# Approximate values from a learned model (not simulated directly)

[ML-r2SCAN+rVV10] Rh(111)/LaOBr(001) interface (remark: this method failed a lab check): work of separation = 0.60 J/m²
[ML-r2SCAN+rVV10] RuAl(110)/MoO2(100) interface (remark: this method failed a lab check): work of separation = 2.05 J/m²
[ML-r2SCAN+rVV10] Na(110)/Nb-ended NbB2(0001) interface (remark: this method failed a lab check): work of separation = 1.45 J/m²
[ML-r2SCAN+rVV10] Sb(0001) on CuAlO2(01−12) (delafossite structure) (remark: this method failed a lab check): work of separation = 0.45 J/m²